Estimates for ideal, clean interfaces

hexagonal CdSe(10-10) covered by orthorhombic Nb3B4(101) was studied in ML-predicted r2SCAN+rVV10 (remark: this method failed a lab check: work of separation), where its work of separation equals 1.78 J/m².

La(001) on LiYF4(101) (scheelite structure) was studied in ML-predicted r2SCAN+rVV10 (remark: this method failed a lab check: a work of adhesion's change between two substrates), where its work of separation equals 0.51 J/m².

Within ML-predicted r2SCAN+rVV10, cubic SrSe(100) covered by orthorhombic CrB(010) (remark: this method failed a lab check: work of separation) is found to have a work of separation of 1.36 J/m².

Within ML-predicted r2SCAN+rVV10, I4/m Nb4N5(001) on P4/mmm K2PdCl4(001) (remark: this method failed a lab check: work of separation) is found to have a work of separation of 1.03 J/m².

tetragonal CoPt(001) covered by cubic InTe(110) was studied in ML-predicted r2SCAN+rVV10, where its work of separation equals 2.57 J/m².

Within ML-predicted r2SCAN+rVV10, orthorhombic AlInN2(100) [wurtzite (11-20)] covered by cubic PbTiO3(100) is found to have a work of separation of 2.81 J/m².

Within ML-predicted r2SCAN+rVV10, monoclinic HfS3(001) covered by tetragonal Gd2BiO2(101) (remark: this method failed a lab check: work of separation) is found to have a work of separation of 1.02 J/m².

hexagonal CdBr2(0001) covered by tetragonal NbAs(001) was studied in ML-predicted r2SCAN+rVV10 (remark: this method failed a lab check: work of separation), where its work of separation equals 1.07 J/m².

cubic GaSb(110) covered by tetragonal TaMoN(001) was studied in ML-predicted r2SCAN+rVV10 (remark: this method failed a lab check: work of separation), where its work of separation equals 0.93 J/m².

Within ML-predicted r2SCAN+rVV10, P42/mnm MoO2(001) on Ia-3 Sc2O3(100) (remark: this method failed a lab check: work of separation) is found to have a work of separation of 1.9 J/m².

Pbam Ru5Si3(110) on I4/mmm Y2BiO2(001) was studied in ML-predicted r2SCAN+rVV10, where its work of separation equals 3.21 J/m².

cubic Nb3Al2C(100) covered by hexagonal MoP(10-10) was studied in ML-predicted r2SCAN+rVV10, where its work of separation equals 3.39 J/m².

Within ML-predicted r2SCAN+rVV10, P63mc CdBr2(0001) [4H polytype] on Fm-3m SrTe(100) is found to have a work of separation of 0.25 J/m².

hexagonal LaGa2(0001) covered by cubic NiSi2(111) was studied in ML-predicted r2SCAN+rVV10, where its work of separation equals 2.61 J/m².

TiO2(110) (P4_2/mnm) covered by orthorhombic NaAlF4(010) was studied in ML-predicted r2SCAN+rVV10, where its work of separation equals 0.32 J/m².

La(001) on Ti-ended Ti2AlC(0001) (211 MAX structure) was studied in ML-predicted r2SCAN+rVV10 (remark: this method has passed no lab check, and failed one on pairs that react), where its work of separation equals 2.52 J/m².